crystalline ZrSrC2 on amorphous ZrO2 with 2 O/nm² between them by ML-r2SCAN (remark: a learned potential made the glass; this method failed a lab check) → effective work function of the metal on the dielectric 3.5 eV
a-In0.15Se0.85 by ML-r²SCAN+rVV10 (remark: a learned potential made the glass) → gravimetric density 4.7 g/cm3